Crystal & Space group & Theory & Result \\
\hline
Cu2H10C12IN6O4 & P-1, No. 2 & ML-r2SCAN+rVV10 & energy of formation -0.12 eV/atom \\
ScRe2 on CdZnTe2(110) & - & ML-r²SCAN & interface energy 0.60 J/m² \\